ML-r2SCAN+rVV10 gives the (021) surface of Bi2S3 (space group P21/c) (from the bulk band edges) an ionization energy of 5.73 eV.
ML-r2SCAN+rVV10 predicts that the (100) surface of Br$_4$C (space group Pbca, orthorhombic) (from the bulk band edges) has an ionization energy of 6.88 eV.
ML-DFT-r2SCAN gives the (001) surface of GaAlAs2 (space group P-4m2) (from the bulk band edges) an ionization energy of 5.12 eV.
ML-DFT-HSE06 predicts that the (001) surface of BaF$_4$Zn (space group I4/mcm, tetragonal) (from the bulk band edges) has an ionization energy of 9.21 eV.
ML-r2SCAN+rVV10 predicts that the (001) surface of AsS$_3$SbSe$_3$Sn$_2$ (space group C2, monoclinic) (from the bulk band edges) has an ionization energy of 5.25 eV.
ML-DFT-r2SCAN predicts that the (10-10) surface of GaP (space group P63mc) (from the bulk band edges) has an ionization energy of 5.36 eV.
ML-DFT-HSE06 predicts that the (22-1) surface of C4H13Na5O16P2 (space group C2/c) (from the bulk band edges) has an ionization energy of 7.21 eV.
ML-DFT-HSE06 gives the (100) surface of BaCeClO$_3$ (space group Pnma, orthorhombic) (from the bulk band edges) an ionization energy of 6.77 eV.